{"compound": "Ca2TaUO6", "space_group": "P21/c", "method": "ML-HSE", "electronic permittivity": 5.00}
{"compound": "Cl₄Cs₂Mg", "space_group": "Pnma", "method": "ML-r2SCAN and r2SCAN+rVV10", "electronic permittivity": 2.47}
{"compound": "Cd₃Li₄O₁₆Sb₂Si₃", "space_group": "P1", "method": "ML-HSE06, on the structure from r2SCAN+U", "electronic permittivity": 3.07}
{"compound": "HgCd2ZnSe4", "space_group": "I-42m", "method": "ML-HSE", "electronic permittivity": 6.88}
{"compound": "ordered K₀.₂₅Li₀.₇₅NbO₂", "space_group": "P-3m1", "method": "ML-r²SCAN", "electronic permittivity": 7.65}
{"compound": "Br₆NaTcTl", "space_group": "P-1", "method": "ML-r2SCAN and r2SCAN+rVV10", "electronic permittivity": 4.61}
{"compound": "GeO₅Y₂", "space_group": "Pnma", "method": "ML-HSE", "electronic permittivity": 3.61}
{"compound": "AgAu2SbSe3S", "space_group": "P1", "method": "ML-r2SCAN and r2SCAN+rVV10", "electronic permittivity": 9.6}
{"compound": "GeHg₂Se₄", "space_group": "Cccm", "method": "ML-HSE06, on the structure from r2SCAN+U", "electronic permittivity": 7.75}
{"compound": "Ba₃Ca₂CdSb₅", "space_group": "P-1", "method": "ML-r2SCAN and r2SCAN+rVV10", "electronic permittivity": 11.6}
{"compound": "Cs2Se", "space_group": "C2/c", "method": "ML-r2SCAN and r2SCAN+rVV10", "electronic permittivity": 3.58}
{"compound": "Sc4TiO4Se4", "space_group": "C2/m", "method": "ML-HSE", "electronic permittivity": 8.4}
{"compound": "C₆N₆PdPt", "space_group": "Fm-3m", "method": "ML-HSE", "electronic permittivity": 2.61}
{"compound": "SrYAgSe2S", "space_group": "Cmcm", "method": "ML-HSE", "electronic permittivity": 6.21}
{"compound": "CrO₆SbSn", "space_group": "P-31c", "method": "ML-HSE", "electronic permittivity": 4.27}
{"compound": "Be₂S₅ScSm", "space_group": "Pnma", "method": "ML-HSE", "electronic permittivity": 6.29}